# Output of a DFT surrogate for real and hypothetical materials (not calculations)

Within ML-HSE06 hybrid DFT, GeS2 in P-3m1, #164 is found to have an ε∞ of 7.43. Within ML-r2SCAN meta-GGA, LiSbO3 in P-1, #2 is found to have an ε∞ of 3.30. Within ML-HSE06, on the structure from r2SCAN, ordered Mg0.25Zn0.75O in Cm, #8 is found to have a high-frequency dielectric constant (HSE06) of 3.49. Within ML-r2SCAN meta-GGA, Sr4Ga2O7 in P21/c is found to have an ε∞ of 3.34. CaMoO4 in Ia-3d, #230 was studied in ML-r2SCAN+U and HSE06, where its ε∞ equals 3.11. Within ML-r2SCAN+U and HSE06, La2AlSbO6 in R-3c, #167 is found to have an ε∞ of 5.13. MoNOF7 in R3m was studied in ML-HSE06 hybrid DFT, where its ε∞ equals 2.16. GaAgXe3Cl9 in Pnma was studied in ML-HSE06 hybrid DFT, where its ε∞ equals 3.79. Tl2Pb3Br8 in C2/m, #12 was studied in ML-HSE06 hybrid DFT, where its ε∞ equals 4.16. Within ML-HSE06 hybrid DFT, SrNi2F6 in P-31m, #162 is found to have an ε∞ of 2.16. Within ML-r2SCAN and r2SCAN+rVV10, IrSbS in Pbca, #61 is found to have an ε∞ of 14.6. Within ML-HSE06, on the structure from r2SCAN+U, β-MnB4O7 is found to have an ε∞ of 3.05. Within ML-r2SCAN meta-GGA, Li4UTlPb2S7 in R-3m, #166 is found to have an ε∞ of 7.14. Cs2NbCl5F in I4mm, #107 was studied in ML-r2SCAN meta-GGA, where its ε∞ equals 2.87. Li2ScBi3O7 in Pmc2_1, #26 was studied in ML-r2SCAN meta-GGA, where its r2SCAN high-frequency relative permittivity equals 5.25. Gd3SiAu3S9O2 in P-3m1, #164 was studied in ML-HSE06, on the structure from r2SCAN, where its high-frequency dielectric constant (HSE06) equals 6.04.